Predictions of a model fitted to DFT for real and hypothetical materials (not first-principles results):

## Au$_{2}$ClCsI$_{9}$Rb$_{2}$ in I4/mmm
ML-r²SCAN and r²SCAN+rVV10 results
static dielectric constant: 15

## LuGa3O6 in Aea2
ML-r²SCANh results
static dielectric constant: 13

## Rb$_{7}$Mn$_{2}$I$_{11}$ (rubidium manganese iodide) in C2
ML-r²SCAN+U+rVV10 and PBEsol+U results
static dielectric constant: 5.9

## Ag$_{7}$CuNb$_{7}$O$_{24}$Zr in R3
ML-r²SCANh results
static dielectric constant: 59